Estimates, from a fitted model

Columns: ML-estimated hardness H [GPa]; ML-estimated formation enthalpy [eV/atom]
Ca2Si9Ge3, 6.7 -0.21
MgTa3O6, 15 -2.81
Ga2CdGeSe6, 3.4 -0.64
Al0.13Ga1.87O3, 14 -2.33
LaN6, 2.3 -0.07
TiHf2C3, 28 -1.04
HfCuPb, 2.6 -0.19
Mn0.73Co0.27NiGe, 4.5 -0.32